ML-DD-RSH-CAM predicts that Br replacing S in Ge4Te3S in Pmn2_1 (remark: further charges may be stable) has a trap level Et − Ev (1+/0) of 0.64 eV.
ML-r2SCAN with HSE06 band edges gives the O self-interstitial in Ga2GeO5 in Cmcm (remark: further charges may be stable) a trap level Et − Ev (1+/0) of 1.77 eV.